README: all listed values are machine-learned estimates of what the stated method would give and should not be cited as calculations or measurements. Some random noise has been added.

For a single O interstitial and a single Ag interstitial in adjacent positions in the SiC (F-43m) lattice, the defect binding energy (pair and separate parts all uncharged, positive means bound) expected from ML-estimated HSE06 is about 2.4 eV.
Method: ML-estimated r2SCAN; property: segregation energy per atom (most stable interface position minus a position inside the semiconductor); structure: one H atom in an interstitial position at an interface site in the Pt/Si(001) stack (remark: an idealized interface); value: -1.19 eV.
According to ML-estimated HSE06, the binding energy (separated minus paired, all defects neutral) for SiGe (F-43m) with W substituting for Si sitting right next to a single Ga atom replacing Ge equals 0.0 eV.
We consider the B interstitial and one Cl atom in place of a host O atom on neighbouring sites in orthorhombic Si2N2O, for which the ML-estimated HSE06 neutral complex binding energy is 0.3 eV.
Property: relaxed interfacial work of separation; system: α-MoB-type WB(112) covered first with N at a coverage of 1/2 ML and then with RuAl(110) (remark: this method has passed no lab check, and failed one on pairs that react); ML-estimated r2SCAN+rVV10 value: 2.8 J/m².
Density functional theory with ML-estimated HSE06 puts the defect-pair binding energy for the 1NN complex of In at a site normally held by Cd with one As atom in place of a host Te atom in CdTe (remark: all defects neutral) at about 1.56 eV.
ML-estimated HSE06 puts the defect-pair binding energy (all species neutral, positive for attraction) for the first-neighbour pair formed by Cu on the Ge sublattice and the Ni interstitial in SiGe at 1.7 eV.
The value we adopt for the ML-estimated r2SCAN interface segregation energy (lowest-energy interface site minus semiconductor bulk site) of an interstitial H atom at the interface of Pd (fcc) on Si(111) (remark: an idealized interface) is -0.6 eV.
Our ML-estimated r2SCAN estimate of the best-site segregation energy for substitutional Al on the Si site sitting between the TiGe2 (C54) film and the Si(111) surface (remark: an idealized interface) is -0.98 eV.
Within the ML-estimated HSE06 approximation, the complex binding energy (sum of the two neutral formation energies minus that of the neutral pair) for W occupying one Ti site paired with the V_Ti defect at nearest-neighbour distance in TiO2 (I41/amd) takes the value 2.6 eV.
If ML-estimated HSE06 is used for the defect in Ge (Fd-3m) made by adding a single Li interstitial to a vacant site bordered by three Ga in substitutional positions (remark: all defects neutral), the resulting binding energy of the added interstitial is about 1.39 eV.
The relaxed separation work that ML-estimated r2SCAN+rVV10 assigns to W(110) in contact with CaF2(111) (fluorite structure) across an interface containing 3.9 atoms/nm² of N (remark: this method failed a lab check: a work of adhesion's change between two substrates) is 0.64 J/m².
